None of the values below was calculated or measured; each is a machine-learned estimate of what the named method would yield. Some random noise has been added.

If you need the interfacial segregation energy for an interstitial platinum atom at the interface of Si (110) with an overlayer of HfGe$_2$ (remark: an idealized interface), ML-estimated DFT-r2SCAN gives about -2.52 eV.
Evaluating the bulk-to-interface transfer energy (dopant energy at the best interface site minus that in the semiconductor) for boron substituting for Si placed at the Hf$_4$CuSi$_4$ (relaxed from COD 7213544)-on-Si (110) interface (remark: an idealized interface) with ML-estimated DFT-r2SCAN gives about -0.8 eV.
Based on ML-estimated DFT-r2SCAN, the interface segregation energy for the La$_5$Si$_3$ (relaxed from COD 1531377)/Ge (111) heterointerface hosting the Pd_i defect (remark: an idealized interface) is estimated at -2.3 eV.
Density functional theory with ML-estimated DFT-r2SCAN puts the minimum segregation energy (interface minus semiconductor interior, at the most favourable site) for the Ag_i defect at the plane of contact between a-Tm$_{0.7}$Al$_{0.3}$O$_{0.91}$N$_{0.39}$ and SiGe$_3$ (001) (remark: an idealized interface; a learned potential made the glass) at about -2.2 eV.
The short answer is that the ML-estimated DFT-r2SCAN segregation energy (best interface site versus semiconductor bulk, negative values favour pile-up) for the iron interstitial at the Re (hcp)/SiGe (110) interface (remark: an idealized interface) is -2.6 eV.
According to ML-estimated DFT-r2SCAN, the dopant segregation energy for a-ErLaO$_3$ on Si (100) with an extra vanadium atom between lattice sites at the interface (remark: an idealized interface; a learned potential made the glass) equals about -4.69 eV.
In this work, the dopant segregation energy (best interface site relative to the semiconductor interior, negative if the interface is preferred) for an interface between Cu (fcc) and Ge (110) containing a single zirconium interstitial (remark: an idealized interface) at the ML-estimated DFT-r2SCAN level is -2.1 eV.
If you need the segregation energy (dopant energy at the best interface site minus that inside the semiconductor) for a-Ga$_2$O$_3$ on Si (100) with bismuth at a site normally held by Si at the interface (remark: an idealized interface; a learned potential made the glass), ML-estimated DFT-r2SCAN gives -0.38 eV.
The ML-estimated DFT-r2SCAN prediction for the interfacial segregation energy of a single hafnium interstitial at the plane of contact between SrSi (relaxed from COD 1538529) and Ge (100) (remark: an idealized interface) is -2.17 eV.
In the ML-estimated DFT-r2SCAN description of bismuth on a host lattice site at the Mg (hcp)/Si (100) interface (remark: an idealized interface), the segregation energy is -1.5 eV.
ML-estimated DFT-r2SCAN segregation energy per dopant atom for the hydrogen interstitial in the interfacial region of La$_5$Si$_3$/Ge (100) (remark: an idealized interface): about -1.52 eV.
At the ML-estimated DFT-r2SCAN level, the minimum segregation energy (interface minus semiconductor interior, at the most favourable site) for the Fe_i defect in the interfacial region of YTe (relaxed from COD 9008769)/Si (111) (remark: an idealized interface) is about -1.3 eV.
Within ML-estimated DFT-r2SCAN, the interface segregation energy (referenced to the dopant inside the semiconductor, negative if the best interface site attracts it) for iron at an interstitial site at the interface of SiGe (100) with an overlayer of NiGa (CsCl type) (remark: an idealized interface) comes to -2.01 eV.
The ML-estimated DFT-r2SCAN data give the segregation energy per atom (most stable interface position minus a position inside the semiconductor) for a single palladium interstitial sitting between the EuSi$_2$ film and the Si (100) surface (remark: an idealized interface) as -2.72 eV.
With exchange and correlation described by ML-estimated DFT-r2SCAN, the segregation energy (best interface site versus semiconductor bulk, negative values favour pile-up) for the Sn_Ge substitutional defect at the interface that Ge (110) forms with ZrGe$_2$ (remark: an idealized interface) is -0.28 eV.
For a system consisting of a substitutional sulfur atom in the interfacial region of ZrSi$_2$/Ge (111) (remark: an idealized interface), the ML-estimated DFT-r2SCAN best-site segregation energy (interface minus semiconductor interior) is -3.51 eV.
Checked the ML-estimated DFT-r2SCAN segregation energy (dopant energy at the best interface site minus that inside the semiconductor) for hafnium at an interstitial site where Be (hcp) meets SiGe (100) (remark: an idealized interface) and got -2.8 eV.
